Machine-learning estimates, not calculations

R-3m PdCoO2(01-15) on R-3 ZnPtF6(01-12)
functional: ML-predicted r²SCAN+rVV10
remark: this method failed a lab check: work of separation
work of separation: 1.25 J/m²

V₃Si(111)/Pd₃P₂S₈(0001) junction
functional: ML-predicted r²SCAN+rVV10
remark: this method failed a lab check: work of separation
work of separation: 3.27 J/m²

I4/mmm TaNi2(001) on Imm2 SrSi6N8(100)
functional: ML-predicted r²SCAN+rVV10
remark: this method failed a lab check: work of separation
work of separation: 2.87 J/m²

Fm-3m Ca(100) on Pm-3m SrMnO3(100)
functional: ML-predicted r²SCAN+rVV10
remark: this method failed a lab check: work of separation
work of separation: 3.86 J/m²